# Machine-learning estimates for materials that may not exist (not simulated directly)

ML-r2SCAN predicts that Y5Zn3GaRh (space group P4/mmm) has a Poisson coefficient of 0.281.
ML-r2SCAN gives RhTaMn (space group Imma) a Poisson coefficient of 0.290.
ML-r2SCAN+rVV10 gives C12H8Cl2N2Ca (space group C2/c) a Poisson coefficient of 0.349.
ML-r2SCAN+U gives triclinic Fe3SnTa2(PO4)6 (space group #1) a Poisson coefficient of 0.328.
ML-r2SCAN+rVV10 predicts that triclinic C16H28Rh2O5 (space group #1) has a Poisson coefficient of 0.282.
ML-r2SCAN gives tetragonal Al3Se (space group #82) a Poisson coefficient of 0.336.
ML-r2SCAN gives monoclinic ScWN3 (space group #11) a Poisson coefficient of 0.296.
ML-r2SCAN gives rhombohedral Sc8GeSe4S3 (space group #146) a Poisson coefficient of 0.236.